ML-r²SCAN predicts that monoclinic BaMg11Au (space group C2/m, #12) has a total solar absorptance of an opaque surface of 21.6 %.

ML-r²SCAN predicts that Tm2Zn3Al8 (space group C2/m) has a density of states at the Fermi level of 0.302 per eV per atom.

ML-r2SCAN shifted to the HSE06 gap predicts that CaSm3V3Zn2O15 (space group C2/c) has a refractive index n (λ = 589 nm) of 2.10.

ML-r²SCAN predicts that hexagonal LaZn2 (space group P63/mmc, #194) has a reflectance at 633 nm of 64.6 %.

ML-r²SCAN gives cubic Ta3Ga2N (space group P4132, #213) a B/G of 1.97.

ML-r2SCAN+rVV10 shifted to the HSE06 gap gives C24H16O4 (space group P63/mmc) a n (E ∥ c, λ = 589 nm) of 1.87.

ML-r²SCAN gives tetragonal Mn6Ge2ON (space group P-4m2, #115) a bulk resistivity times mean free path along the axis where the product is largest of 35.5 ×10⁻¹⁶ Ω m².

ML-HSE predicts that PuAgIn2S4 (space group I-4) has a bandgap calculated with spin–orbit coupling (SOC) of 1.38 eV.

ML-r²SCAN predicts that triclinic YBiSeO2 (space group P1, #1) has a gap to the next-higher conduction band of 0.73 eV.

ML-r2SCAN+rVV10 shifted to the HSE06 gap gives triclinic RbCuIBr6 (space group P1, #1) an α_direct at λ = 589 nm of 5.1 per μm.

ML-r²SCAN predicts that Zn2Ga4Hg3S11 (space group Pnma) has an n-type DOS effective mass of 0.211 m_e.

ML-r²SCAN predicts that tetragonal PdCu4ZnSb (space group P4/nmm, #129) has a net spin moment of 0.000 μB/atom.

ML-r2SCAN+U gives the (01-12) surface of Sr3MnNb2O9 (space group P-3m1) a predicted energy gap at the surface of 1.54 eV.

ML-r2SCAN+rVV10 predicts that hexagonal ZnO(0001)B on trigonal Nd2O3(0001) has an interfacial dipole energy of 0.14 eV.

ML-r2SCAN+rVV10 predicts that CaTa2AsN3 (space group Cc) has a mean atomic volume of 15.8 Å^3/atom.

ML-HSE predicts that trigonal Sr2NiMnO6 (space group P312, #149) has an electronic contribution to the polarizability of 16.7 Å³ per formula unit.

ML-r2SCAN+U predicts that tetragonal La3Mn4O5F7 (space group P42/m, #84) has an E(next same-spin CB) − E(lowest CB) of 0.17 eV.

ML-r2SCAN + SOC predicts that BaLaCuSe3 (space group Cmcm) has a r2SCAN band gap with spin-orbit coupling of 1.41 eV.

ML-r²SCAN gives monoclinic Ra2NiSn2F14 (space group C2/c, #15) a DOS effective mass m*_DOS (holes) of 16.1 m_e.

ML-r²SCAN gives the (001) surface plane of tetragonal CrNi12Sb3 (space group P4/mmm, #123) an isotropic part of the surface stress tensor (positive for tension) of 2.30 N/m.

ML-r²SCAN predicts that triclinic NiCu2Ge (space group P1, #1) has a zero-point energy of 30.5 meV/atom.

ML-r²SCAN predicts that Ba2Pd6GaBi (space group C2/m) has an interband ε2 averaged over 800–2500 nm of 25.6.

ML-r²SCAN predicts that trigonal Sb6FeGe2S14 (space group P3, #143) (temp. 300 K) has a median relaxation time τ of the heat carriers of 11.7 ps.

ML-r2SCAN+rVV10 gives cubic Ni(100) on tetragonal Si3Ge(112) [diamond structure (110)] a shortest distance across the interface of 2.19 Å.